* ZnAsP in P3m1: ML-r2SCAN+rVV10 E_coh (SOC) 2.92 eV per atom
* Ca7Mg6Si14 in P6/mmm: ML-r²SCAN E_coh (SOC) 3.70 eV per atom
* Ba10In30Co3Ru5Rh2 in Amm2: ML-r²SCAN E_coh (SOC) 3.21 eV per atom
* K4Tl2Os3Br12F6 in C2: ML-r2SCAN+rVV10 E_coh (SOC) 3.35 eV per atom
* Ac2O2(SiN2) in P-3m1: ML-r²SCAN E_coh (SOC) 6.26 eV per atom
* Ti4Rh5 in I4/mmm: ML-r²SCAN E_coh (SOC) 5.76 eV per atom
* Ca24Al10Ga6Cu12Pd3 in C2/m: ML-r²SCAN E_coh (SOC) 3.31 eV per atom
* CaIn2Sn2 in P-3m1: ML-r²SCAN E_coh (SOC) 2.83 eV per atom
* TaTi7Pt4 in I4/mmm: ML-r²SCAN E_coh (SOC) 5.77 eV per atom
* La3Ni2Pt2Zr4 in P4/mbm: ML-r²SCAN E_coh (SOC) 5.44 eV per atom
* CaSc4Sn2 in I4/mcm: ML-r²SCAN E_coh (SOC) 4.00 eV per atom
* Au7In3 in P-1: ML-r²SCAN E_coh (SOC) 3.28 eV per atom
* Ba2In6SiSb in C2/m: ML-r²SCAN E_coh (SOC) 2.88 eV per atom
* KAu3Se2 in P-3m1: ML-r2SCAN+rVV10 E_coh (SOC) 3.38 eV per atom
* Li2Ir3Ge in R-3m: ML-r²SCAN E_coh (SOC) 4.65 eV per atom
* Cs4K4CuAuCl6 in P42mc: ML-r2SCAN+rVV10 E_coh (SOC) 3.09 eV per atom
* BiLaO3 in P21/c: ML-r²SCAN E_coh (SOC) 5.19 eV per atom
* YZn2Bi2 in P-3m1: ML-r2SCAN+rVV10 E_coh (SOC) 2.65 eV per atom
* RuAl3 in P42/mnm: ML-r²SCAN E_coh (SOC) 4.82 eV per atom
* Mn3GeSb in P-6m2: ML-r²SCAN E_coh (SOC) 3.33 eV per atom
* ordered HgSe0.5S0.5 in Pna21: ML-r²SCAN E_coh (SOC) 1.81 eV per atom
* Rb2AgIrBr6 in P1: ML-r2SCAN+rVV10 E_coh (SOC) 3.00 eV per atom
* BaNi2Bi in R-3m: ML-r²SCAN E_coh (SOC) 3.50 eV per atom
* YMn2Ag2In3 in Amm2: ML-r²SCAN E_coh (SOC) 3.12 eV per atom